O4 Sb1 Y1 (112) in I4₁md by ML-r2SCAN+rVV10 => IP 6.94 eV
Ba1 Br5 K1 Ra1 (012̄) in P1̄ by ML-r²SCAN => IP 6.60 eV
Pr2 S7 Si2 (110) in P2₁/c by ML-r2SCAN+rVV10 (remark: 4f levels left out) => IP 6.12 eV
ZnSe2O5 in Pbcn, (001) surface by ML-r2SCAN+rVV10 => IP 6.26 eV
Ag1 Br6 K1 Te1 (100) in Fmm2 by ML-r2SCAN+rVV10 => IP 6.49 eV
Hf1 Mn1 N2 (101̄4) in R3̄m by ML-r²SCAN => IP 3.31 eV
GaGe2As in Pmn21, (210) surface by ML-r²SCAN => IP 4.90 eV
Cl6 O1 S8 Ti4 (101̄) in P2/m by ML-r²SCAN => IP 6.15 eV
Cr7 Mg16 N24 P1 (101̄) in Pm by ML-r²SCAN => IP 3.40 eV
YTb2Ge6SbTe12 in P-1, (011) surface by ML-r²SCAN (remark: 4f levels left out) => IP 5.09 eV
ordered ZnGeSb₀.₅P₁.₅ (001) in C2 by ML-r²SCAN => IP 4.75 eV
La1 O9 V3 (111) in P2₁/m by ML-r²SCAN => IP 7.68 eV